Surrogate-model predictions

Calculations on Bi on Si's site next to a vacancy of Si in 4H-SiC (P63mc) with ML-HSE yield a pairing energy (Bi_Si^+1 + V_Si^-1 → (Bi_Si–V_Si)^0, energy cost of separating the pair) of 1.19 eV. With surrogate HSE, we obtain for W on Hf's site next to interstitial C in monoclinic HfO2 (P21/c) (remark: shallow levels aren't counted) a (-3/-2) CTL above the VBM of 5.13 eV. With ML-estimated HSE, we obtain for the F–O complex (F_i–O_i) in low quartz (SiO2) (remark: shallow levels aren't counted) a (-3/-1) CTL below the CBM of 2.48 eV.